Rough figures, taken from calculations and perturbed at random

With approximate HSE06, we obtain for Ba on Hf's site next to W on Hf's site in monoclinic HfO2 (P21/c) (remark: the host may rearrange around Ba_Hf–W_Hf(+3); the host may rearrange around Ba_Hf(+1); a lower state of Ba_Hf(+1) may be missing) a binding energy (positive if they attract) (Ba_Hf(+1) + W_Hf(+2) → Ba_Hf–W_Hf(+3)) of -0.29 eV.